Every entry in this file is a machine-learned estimate of what the listed functional would return, not a calculated or measured result. Some random noise has been added.

Entry for the Au(001)-on-ZnF2(110) interface carrying 12.6 S atoms per square nanometre (remark: not checked against measurements): ML-r2SCAN meta-GGA impurity-modified work of separation = about 0.1 J/m².
As for an interface between YC2 (relaxed from COD 1532420) and Si(110) containing an extra Pt atom between lattice sites (remark: an idealized interface), the segregation energy (energy change on moving the dopant from inside the semiconductor to its most stable interface site) with ML-r2SCAN meta-GGA comes out at -2.8 eV.
In ML-HSE06 hybrid DFT, the binding energy (neutral defects, > 0 is attractive) associated with aluminum-site barium adjacent to aluminum-site sodium in rhombohedral lanthanum aluminium oxide is -0.2 eV.
The ML-HSE06 hybrid DFT result for the pairing energy (positive = bound) for neutral pair from neutral constituents of substitutional Br on the O site adjacent to substitutional Ta on the Ti site in anatase (TiO2) is 0.4 eV.
Result for the interface between Bi(0001) and Sc2O3(110) containing F at 5.9 atoms per nm² (remark: this method failed a lab check: a work of adhesion's change between two substrates), ML-r²SCAN+rVV10 level, work of separation: 1.1 J/m².
As for one Al atom in place of a host Si atom at the interface of Si(110) with an overlayer of ZrMo2 (remark: an idealized interface), the minimum segregation energy (interface minus semiconductor interior, at the most favourable site) with ML-r2SCAN meta-GGA comes out at about -1.6 eV.
Applied to a carbon–nitrogen defect pair (CGe–NGe) in diamond-cubic Ge, ML-HSE06 hybrid DFT gives the binding energy (positive if they attract) (between neutral defects) as about -0.07 eV.
Estimated association energy for neutral defects (positive means attraction) for the (Sb_O + Hᵢ) complex in zinc oxide (ML-HSE06 hybrid DFT): 1.4 eV.
This section concerns the aluminum-sodium pair (Al(i)–Na(i)) in diamond-cubic Ge, whose binding energy E_b (neutral defects, positive = bound) in ML-HSE06 hybrid DFT is 0.8 eV.
The ML-r2SCAN meta-GGA relaxed work of separation (impurity left on the energetically preferred surface) for Rh(001) deposited over 0.25 ML of N on LaPO4(010) (remark: not checked against measurements) is 0.1 J/m².
Checked the ML-HSE06 hybrid DFT pair binding energy (neutral pair from neutral constituents, isolated defects minus complex) for substitutional Ag on the Si site complexed with substitutional B on the Ge site in zinc-blende SiGe (#216, alloy with ordered site occupancy) and got 0.2 eV.
Estimated work of separation after relaxation for an overlayer of Rh(111) on PtCoO2(01-12) with F at a coverage of 0.17 ML at the buried interface (remark: this method has passed no lab check, and failed one on pairs that react) (ML-r²SCAN+rVV10): 2.42 J/m².
